amorphous Co51Fe13Si20B16 | ML-r2SCAN meta-GGA (remark: a learned potential made the glass) | density 7.30 g/cm³
amorphous (MgO)0.525(TeO2)0.383(Al2O3)0.093 | an ML model of a learned potential | density 3.94 g/cm³